formula  theory  remark  result
a-HfSiO₄–crystalline Zr₃AlC₄ interface, interfacial oxygen 2 nm⁻²  ML-r2SCAN  a learned potential made the glass  work of adhesion Wad for rigid separation 2.39 J m-2
amorphous Si27Sb4Te63Se6  ML-r2SCAN+rVV10  a learned potential made the glass  formation energy per atom (E_form) -0.01 eV/atom